Estimated by a model fitted to DFT

[ML-predicted HSE06] 4H-SiC, Mg at a site normally held by Si paired with La occupying one Si site at nearest-neighbour distance (remark: shallow levels aren't counted): ε(+1/0) − E_V = 0.43 eV
[ML-predicted HSE06] α-quartz SiO2, interstitial Na beside Sb replacing a Si atom (remark: shallow levels aren't counted): 0/-2 level, VBM-referenced = 7.08 eV
[estimated HSE06] monoclinic ZrO2, single O vacancy and C substituting for Zr side by side (remark: shallow levels aren't counted): (+3/+2) level measured from the valence band maximum = 0.46 eV
[estimated HSE06] α-Al2O3, complex of a La_Al substitution and Sn at an Al site (remark: shallow levels aren't counted): (+2/+1) level measured from the valence band maximum = 0.47 eV
[surrogate HSE06] 2H-WS2, 1NN complex of F at a site normally held by S with B at a site normally held by W (remark: shallow levels aren't counted): (-1/-2) level measured from the valence band maximum = 0.8 eV
[ML-DFT-HSE06] monoclinic hafnium oxide [P2_1/c], complex formed by vanadium at an interstitial site and a hafnium vacancy (remark: shallow levels aren't counted): ε(+1/+2) − E_v = 0.92 eV
[ML-predicted HSE06] wurtzite GaN [P63mc], interstitial Li next to interstitial N (remark: shallow levels aren't counted): transition level above valence band (+2/+1) = 1.11 eV
[estimated HSE06] diamond cubic Si, complex of Ag replacing a Si atom and a Cl_Si substitution (remark: shallow levels aren't counted): +2/+1 ionization level above the VBM = 0.14 eV
[estimated HSE06] wurtzite AlN, Cl on N's site next to interstitial Cl (remark: shallow levels aren't counted): +1/-1 charge-state transition energy above the VBM = 5.25 eV
[ML-predicted HSE06] quartz-type GeO2, S_O-Zr_Ge complex (remark: shallow levels aren't counted): ε(+3/+2) − E_V = 0.78 eV
[surrogate HSE06] zinc-blende ZnSe, C occupying one Se site directly beside the Fe_Zn substitutional defect (remark: shallow levels aren't counted): +1/0 thermodynamic level (from VBM) = 0.21 eV
[ML-estimated hybrid DFT (HSE06)] diamond (C), complex of the vanadium interstitial and N on a lattice site (remark: shallow levels aren't counted): (+/0) CTL above the VBM = 2.96 eV